ML-r²SCAN+rVV10 with HSE06 band edges gives a gallium-on-arsenic antisite in K3GaAs2 [#2] (growth conditions giving the lowest defect formation energy) (remark: further charges may be stable) a defect formation energy at the valence band maximum (q = -1) of 1.79 eV.